# Properties predicted by machine learning for known or invented materials

compound & space group & method & result \\
\hline
YRhGa6 & P4/mmm & ML-r2SCAN & mean atomic volume 17.9 Å³/atom \\
Sc2MgYC & P4/mmm, no. 123 & ML-r2SCAN & imaginary part of the interband dielectric function at 2 eV 15.6 \\
hexagonal Nb4AlC3(0001) grown on bcc Mo(100) & - & ML-r²SCAN+rVV10 & shortest film–substrate distance 2.61 Å \\
F3Fe3Si2 & R32, no. 155 & ML-r2SCAN & product of electrical resistivity ρ and carrier mean free path λ 67 ×10⁻¹⁶ Ω m² \\